# Estimates from a network trained on simulations for materials that may not exist (not calculations)

With ML-r2SCAN+rVV10, we obtain for the (10-17) surface of RbSmS2 (space group R-3m) (from the bulk band edges) (remark: 4f levels left out) an IP of 4.7 eV.
Calculations on the HfCuO₃ (001) surface (space group C2/m) (from the bulk band edges) with ML-DFT (r2SCAN) yield an IP of 6.1 eV.
Calculations on the (100) surface of Bi2O3 (space group Pnma) (from the bulk band edges) with ML-hybrid DFT (HSE06) yield an IP of 5.8 eV.
With ML-hybrid DFT (HSE06), we obtain for the ZnGeP₂ (001) surface (space group I4̄2d) (from the bulk band edges) an IP of 5.8 eV.
With ML-r2SCAN+U, we obtain for the (11-2) surface of CaCr2(P2O7)2 (space group P-1) (from the bulk band edges) an IP of 7.4 eV.
Calculations on the TiAg₂SeS₂ (100) surface (space group Cmc2₁) (from the bulk band edges) with ML-DFT (r2SCAN) yield an IP of 5.8 eV.
With ML-hybrid DFT (HSE06), we obtain for the ZnMg₅Ca₂As₅ (001) surface (space group P1̄) (from the bulk band edges) an IP of 3.5 eV.
With ML-DFT (r2SCAN), we obtain for the (101) surface of Zn2GeP4 (space group Pnma) (from the bulk band edges) an IP of 4.9 eV.
With ML-DFT (r2SCAN), we obtain for the Ti₂Mg₃O₇ (100) surface (space group I4/mmm) (from the bulk band edges) an IP of 6.0 eV.
Calculations on the MnLi₃O₄ (001) surface (space group P2₁2₁2₁) (from the bulk band edges) with ML-hybrid DFT (HSE06) yield an IP of 6.6 eV.
With ML-DFT (r2SCAN), we obtain for the MnHfO₄ (101) surface (space group I4₁/a) (from the bulk band edges) an IP of 6.6 eV.
Calculations on the Ho₇Pr₃SiO₁₇ (011) surface (space group Pmma) (from the bulk band edges) with ML-hybrid DFT (HSE06) (remark: 4f levels left out) yield an IP of 6.3 eV.
Calculations on the (001) surface of Ba4Yb2Cd6CuO14 (space group Immm) (from the bulk band edges) with ML-hybrid DFT (HSE06) yield an IP of 4.6 eV.
Calculations on the (10-2) surface of NaLa2SbO6 (space group P21/c) (from the bulk band edges) with ML-hybrid DFT (HSE06) yield an IP of 5.6 eV.
Calculations on the CuZnF₄ (010) surface (space group Cmc2₁) (from the bulk band edges) with ML-hybrid DFT (HSE06) yield an IP of 9.4 eV.
With ML-hybrid DFT (HSE06), we obtain for the ULiKTe₃ (001) surface (space group Cmcm) (from the bulk band edges) an IP of 5.4 eV.
Calculations on the Zr₂Nd₂O₇ (331) surface (space group Fd3̄m) (from the bulk band edges) with ML-hybrid DFT (HSE06) (remark: 4f levels left out) yield an IP of 6.3 eV.
Calculations on the (02-21) surface of SnF3 (space group R-3) (from the bulk band edges) with ML-DFT (r2SCAN) yield an IP of 7.6 eV.
Calculations on the RuZrO₄ (100) surface (space group P2₁/c) (from the bulk band edges) with ML-DFT (r2SCAN) yield an IP of 5.8 eV.
With ML-hybrid DFT (HSE06), we obtain for the Sn₃SiO₈ (010) surface (space group Immm) (from the bulk band edges) an IP of 9.0 eV.
Calculations on the (110) surface of ZnSnP2 (space group I-42d) (from the bulk band edges) with ML-hybrid DFT (HSE06) yield an IP of 5.6 eV.
With ML-DFT (r2SCAN), we obtain for the SrCO₃ (100) surface (space group Pnma) (from the bulk band edges) an IP of 6.3 eV.
Calculations on the V₆O₅F₁₉ (100) surface (space group Cm) (from the bulk band edges) with ML-DFT (r2SCAN) yield an IP of 8.5 eV.
Calculations on the CaHg₂MgSe₄ (001) surface (space group I4̄2m) (from the bulk band edges) with ML-hybrid DFT (HSE06) yield an IP of 6.4 eV.
Calculations on the SnBi₂S₄ (011) surface (space group Pnma) (from the bulk band edges) with ML-hybrid DFT (HSE06) yield an IP of 5.5 eV.
Calculations on the Cd₁₆ZnMn₇S₂₄ (110) surface (space group Imm2) (from the bulk band edges) with ML-DFT (r2SCAN) yield an IP of 5.9 eV.
Calculations on the Lu₃GdS₆ (301̄) surface (space group P2₁/m) (from the bulk band edges) with ML-hybrid DFT (HSE06) yield an IP of 6.7 eV.
With ML-hybrid DFT (HSE06), we obtain for the CsOH (110) surface (space group Cmc2₁) (from the bulk band edges) an IP of 4.7 eV.
With ML-DFT (r2SCAN), we obtain for the (20-1) surface of Ni2HfO4 (space group C2/m) (from the bulk band edges) an IP of 5.9 eV.
Calculations on the (110) surface of Ca2SnO2S2 (space group C2/m) (from the bulk band edges) with ML-DFT (r2SCAN) yield an IP of 5.5 eV.
With ML-hybrid DFT (HSE06), we obtain for the Ca₃SC (210) surface (space group Pm3̄m) (from the bulk band edges) an IP of 2.9 eV.
Calculations on the ZrCu₄O₄ (101) surface (space group P2/c) (from the bulk band edges) with ML-r2SCAN+U yield an IP of 5.0 eV.